Machine-learning estimates, not calculations

estimated r2SCAN+rVV10 predicts that the TiSi-ended Ti$_{5}$Si$_{3}$ (10−11) (Mn5Si3 type)/Ag (001) interface (remark: this method has passed no lab check, and failed one on pairs that react) has a work of separation of 2.3 J/m².

estimated r2SCAN+rVV10 predicts that cubic LaMg$_{3}$ (111) grown on hexagonal Er (0001) has a work of separation of 2.01 J/m².

estimated r2SCAN+rVV10 gives orthorhombic Nb$_{2}$B$_{3}$ (010) grown on hexagonal WN (10-10) a work of separation of 3.57 J/m².

estimated r2SCAN+rVV10 gives the CaWO$_{4}$ (112) (scheelite type)/Pb (001) interface (remark: this method failed a lab check: a work of adhesion's change between two substrates) a work of separation of 0.38 J/m².

estimated r2SCAN+rVV10 gives cubic BeTe (111)A grown on cubic Li$_{2}$Te (111) a work of separation of 0.48 J/m².

estimated r2SCAN+rVV10 gives orthorhombic Na$_{2}$PtO$_{2}$ (011) grown on tetragonal Bi$_{2}$O$_{2}$Te (101) a work of separation of 0.63 J/m².

estimated r2SCAN+rVV10 gives cubic Th (110) grown on cubic CdSe (110) (remark: this method failed a lab check: work of separation) a work of separation of 2.02 J/m².

estimated r2SCAN+rVV10 predicts that Sc(0001) on HfGeO4(001) (scheelite structure) (remark: this method failed a lab check: a work of adhesion's change between two substrates) has a work of separation of 4 J/m².

estimated r2SCAN+rVV10 gives tetragonal Co$_{2}$B (211) grown on tetragonal ZrO$_{2}$ (001) (remark: this method failed a lab check: work of separation) a work of separation of 1.44 J/m².

estimated r2SCAN+rVV10 gives Al(111) on Ti-ended Ti2SnC(0001) (211 MAX structure) (remark: this method has passed no lab check, and failed one on pairs that react) a work of separation of 3.69 J/m².

estimated r2SCAN+rVV10 predicts that tetragonal Pt$_{2}$Si (101) grown on hexagonal MoS$_{2}$ (0001) (remark: this method failed a lab check: work of separation) has a work of separation of 0.73 J/m².

estimated r2SCAN+rVV10 predicts that R-3c Ti2O3(11-20) on Immm V3B4(001) has a work of separation of 3.62 J/m².

estimated r2SCAN+rVV10 predicts that tetragonal MoB (001) grown on cubic ScRh$_{3}$ (110) has a work of separation of 4.76 J/m².

estimated r2SCAN+rVV10 gives P6/mmm ZrB2(11-20) on Fd-3m LiZn(111) a work of separation of 2.75 J/m².

estimated r2SCAN+rVV10 gives tetragonal V$_{3}$B$_{2}$ (100) grown on orthorhombic CuSbS$_{2}$ (001) (remark: this method failed a lab check: work of separation) a work of separation of 3.3 J/m².

estimated r2SCAN+rVV10 predicts that the La$_{2}$SiO$_{5}$ (100) (X1 oxyorthosilicate type)/K (110) interface (remark: this method failed a lab check: a work of adhesion's change between two substrates) has a work of separation of 0.56 J/m².

estimated r2SCAN+rVV10 gives Fm-3m HfN(100) on P63/mmc TiSe(10-10) a work of separation of 1.06 J/m².

estimated r2SCAN+rVV10 predicts that Fm-3m Th(111) on Fm-3m Rh(110) has a work of separation of 5.3 J/m².

estimated r2SCAN+rVV10 predicts that tetragonal MoSi$_{2}$ (001) grown on rhombohedral Ti$_{5}$Al$_{2}$C$_{3}$ (0001) has a work of separation of 4.61 J/m².

estimated r2SCAN+rVV10 predicts that Pmc21 InGaN2(100) [wurtzite (11-20)] on Ibam SiS2(010) has a work of separation of 0.45 J/m².

estimated r2SCAN+rVV10 gives hexagonal YbSi$_{2}$ (11-20) grown on monoclinic Pt$_{6}$Si$_{5}$ (001) a work of separation of 2.44 J/m².

estimated r2SCAN+rVV10 gives R-3m KErS2(0001) on P21/m PbTi3O7(001) a work of separation of 0.83 J/m².

estimated r2SCAN+rVV10 predicts that Fm-3m MgO(100) on P63/mmc AgCoO2(10-10) has a work of separation of 0.88 J/m².

estimated r2SCAN+rVV10 predicts that tetragonal Cu$_{2}$CdSnS$_{4}$ (001) grown on orthorhombic PdS$_{2}$ (001) has a work of separation of 0.46 J/m².

estimated r2SCAN+rVV10 gives the YPO$_{4}$ (100) (zircon type)/K (110) interface (remark: this method failed a lab check: a work of adhesion's change between two substrates) a work of separation of 0.6 J/m².

estimated r2SCAN+rVV10 gives the MgTiO$_{3}$ (10−14) (ilmenite type)/Rh (111) interface (remark: this method failed a lab check: a work of adhesion's change between two substrates) a work of separation of 1.2 J/m².

estimated r2SCAN+rVV10 predicts that hexagonal Ni$_{3}$N (11-21) grown on cubic CoGa (110) has a work of separation of 3.36 J/m².

estimated r2SCAN+rVV10 gives Pmmn RuB2(110) on Fm-3m HfC(100) a work of separation of 3.17 J/m².

estimated r2SCAN+rVV10 predicts that trigonal Ti$_{3}$O (10-10) grown on orthorhombic RuAl$_{2}$ (001) (remark: this method failed a lab check: work of separation) has a work of separation of 3.05 J/m².

estimated r2SCAN+rVV10 predicts that P63/mmc TaS2(0001) on C2/c ZrMo2O8(20-1) (remark: this method failed a lab check: work of separation) has a work of separation of 0.24 J/m².

estimated r2SCAN+rVV10 predicts that tetragonal Ba$_{2}$HfS$_{4}$ (001) grown on SiC (100) [F-43m] has a work of separation of 1.64 J/m².

estimated r2SCAN+rVV10 predicts that cubic V (110) grown on tetragonal Nb$_{5}$Te$_{4}$ (100) has a work of separation of 2.2 J/m².